# Estimates from a network trained on simulations for known or invented materials

According to ML-HSE06 + spin-orbit coupling, the junction between GaAs and ZnSSe (Se content 87.5%), pseudomorphic on GaAs(001) (remark: this method failed a lab check) has a conduction band offset (ZnS0.125Se0.875 relative to GaAs) of 0.11 eV.